None of the values below was calculated or measured; each is a machine-learned estimate of what the named method would yield. Some random noise has been added.

ML-hybrid DFT (HSE06) | a vacancy whose nearest neighbours include two As in diamond-cubic germanium (Fd$\bar{3}$m) after capturing the palladium interstitial | trapping energy (energy released when the neutral cluster binds one more neutral interstitial) | about 2.7 eV
The ML-hybrid DFT (HSE06) value of the stepwise interstitial binding energy for the defect in diamond-cubic Ge made by adding an extra lithium atom between lattice sites to a vacancy decorated with two Sn on adjacent substitutional sites (remark: all defects neutral) is about 0.9 eV.
As for a single manganese interstitial trapped by a vacant site bordered by three Mg in substitutional positions in Ge (remark: all defects neutral), the stepwise interstitial binding energy with ML-hybrid DFT (HSE06) comes out at about 2.4 eV.
For reference, the ML-hybrid DFT (HSE06) binding energy (positive if they attract) (between neutral defects) for the Nb–F complex (Nb_Si–F_i) in zinc-blende SiGe (ordered alloy phase) is 2.2 eV.
